Approximate values from a learned model for known or invented materials (not simulated directly).

crystal	symmetry	case	method	energy cost of swapping two nearby atoms [eV]
CsRu4Ge3	P4/mmm	interchange of one Ge atom and one Ru atom, charge: 0	ML-r²SCAN	2.26
ordered W0.5Mo0.5Se2	Cmm2	interchange of one Mo atom and one W atom, charge: 0	ML-r²SCAN+rVV10	0.01
MgSiP2	P21/c	interchange of one Mg atom and one P atom, charge: 0	ML-r²SCAN	3.34
Ca3Sc2S6	P-4	interchange of one Sc atom and one Ca atom, charge: 0	ML-r²SCAN	0.83
Ag4TiS4	I-42m	interchange of one Ag atom and one Ti atom, charge: 0	ML-r²SCAN	2.22
Rh4PdIn5	P4/mmm	Rh and Pd on each other's sites, charge: 0	ML-r²SCAN	0.18
CuNiPt2	P4/mmm	interchange of one Cu atom and one Ni atom, charge: 0	ML-r²SCAN	0.05
Sc2Zr2O7	Amm2	interchange of one Zr atom and one Sc atom, charge: 0	ML-r²SCAN	0.01
NbPdPt	Imm2	interchange of one Pd atom and one Pt atom, charge: 0	ML-r²SCAN	0.22
Ca2Zn5B4	Fmmm	interchange of one B atom and one Zn atom, charge: 0	ML-r²SCAN	1.36
Ba2AcTaO6	Fm-3m	Ac and Ta on each other's sites, charge: 0	ML-r²SCAN	2.97
chalcopyrite CuAlTe2	-	interchange of one Cu atom and one Al atom, charge: 0	ML-r²SCAN+rVV10	1.11
BaNi3	R-3m	interchange of one Ba atom and one Ni atom, charge: 0	ML-r²SCAN	3.88
ZnCuSi4Sn2	P4/nmm	interchange of one Cu atom and one Si atom, charge: 0	ML-r²SCAN	0.65
Mn2ScO4	Imma	interchange of one Sc atom and one Mn atom, charge: 0	ML-r²SCAN+U	-0.04
Ge2Ir3PdO10	P21/c	Ir and O on each other's sites, charge: 0	ML-r²SCAN	5.28